{"compound": "InxGa1−xAs (x = 0.625)/In0.4375Al0.4375Ga0.125As0.875P0.125 grown on GaAs(001)", "method": "ML-HSE06 with spin–orbit coupling", "remark": "this method failed a lab check", "band offset CBM(second layer) − CBM(first layer) [eV]": 0.60}
{"compound": "K2BaNa4Sr2Pa6O21", "space_group": "Imm2", "method": "ML-r2SCAN", "electron band mass [mₑ]": 18.0}
{"compound": "AgZn2GaS4", "space_group": "I-42m", "system": "antisite Ga on the Zn sublattice, optimal growth conditions for forming the defect", "method": "ML-r2SCAN with HSE06 band edges", "remark": "further charges may be stable", "E_form (EF at midgap) [eV]": 0.12}
{"compound": "LaScO3(100)/CuInS2(101) heterostructure", "method": "ML-r2SCAN+rVV10 with HSE06 band edges", "band offset VBM(film) − VBM(substrate) [eV]": -2.25}
{"compound": "MoTeSe", "space_group": "P-3m1", "system": "native Se interstitial, optimal growth conditions for forming the defect", "method": "ML-r2SCAN with HSE06 band edges", "remark": "further charges may be stable", "E_form (EF at midgap) [eV]": 3.45}
{"compound": "ordered Na0.75Li0.25O", "space_group": "P-1", "method": "ML-evGW0", "estimated band gap [eV]": 6.43}
{"compound": "Na3Sb(BO3)(PO4)", "space_group": "P2_1/m", "method": "ML-HSE06", "estimated band gap [eV]": 5.16}
{"compound": "amorphous Co–Nb–B (84 at.% Co, 7 at.% Nb and 9 at.% B)", "method": "ML-r2SCAN", "remark": "a learned potential made the glass", "formation energy relative to the pure elements [eV per atom]": 0.08}
{"compound": "interface between WGe2 and β-Ga2O3(-201)", "method": "ML-r2SCAN", "γ_int [J/m2]": 1.52}
{"compound": "(10-14)-oriented Chevrel phase LuMo6S8 surface", "method": "ML-r2SCAN", "work function [eV]": 5.14}
{"compound": "TiSn2Ta2S6", "space_group": "C2/m", "method": "ML-r2SCAN", "bare plasma frequency ωpl [eV]": 3.07}
{"compound": "Sn7TiO16", "space_group": "P1", "system": "native O interstitial", "method": "ML-HSE06", "remark": "further charges may be stable", "(+1/0) CTL above the VBM [eV]": 0.99}
{"compound": "VZn2", "space_group": "P6/mmm", "method": "ML-r2SCAN", "average linear thermal expansion coefficient at 300 K [10⁻⁶/K]": 13.9}
{"compound": "InAlN2", "space_group": "Pna21", "system": "Co on N's site", "method": "an ML model of the study of a defect (r2SCAN, against HSE06's band edges)", "remark": "further charges may be stable", "defect formation energy at mid-gap under the most favorable growth conditions [eV]": 3.62}
{"compound": "interface between MgPd and SiGe(100)", "method": "ML-r2SCAN with HSE06 band edges", "remark": "this method failed a lab check", "Ec − EF at the interface [eV]": 0.65}
{"compound": "amorphous TaSiOx (Ta:Si = 75:25)", "method": "ML-r2SCAN", "remark": "a learned potential made the glass", "energy of formation (E_form) [eV per atom]": -2.90}
{"compound": "Sm2Zr5Sc8N6O8", "space_group": "R-3", "method": "ML-r2SCAN", "shear modulus [GPa]": 106}
{"compound": "bilayer CrO3", "method": "ML-r2SCAN+rVV10", "remark": "this method failed a lab check", "work of separation W_sep [J/m2]": 0.283}
{"compound": "Zn0.4375Cd0.5625Se/AlAs on InP(001)", "method": "ML-HSE06 with spin–orbit coupling", "remark": "this method failed a lab check", "band offset VBM(first layer) − VBM(second layer) [eV]": -0.53}
{"compound": "InxGa1−xP (x = 0.4375)/GaAs1−xPx (x = 0.9375) grown on GaAs(001)", "method": "ML-HSE06 with spin–orbit coupling", "remark": "this method failed a lab check", "band offset VBM(first layer) − VBM(second layer) [eV]": -0.20}
{"compound": "Y2AuGa", "space_group": "Amm2", "method": "ML-r2SCAN+rVV10", "E_f [eV per atom]": -0.84}
{"compound": "RaGa4O7", "space_group": "P6_3/m", "method": "ML-r2SCAN", "average linear thermal expansion coefficient at 300 K [10⁻⁶/K]": 6.4}
{"compound": "amorphous HfO2 with a crystalline AlMo overlayer, with 7 O/nm² at the interface", "method": "ML-r2SCAN", "remark": "a learned potential made the glass; this method failed a lab check", "eWF [eV]": 3.88}
{"compound": "Na6Ti6Zn3Sb8As3Pd8", "space_group": "C2", "method": "ML-r2SCAN", "direction-averaged phonon thermal conductivity of the isotopically pure crystal at 300 K from the Boltzmann transport equation with r2SCAN [W/m-K]": 1.61}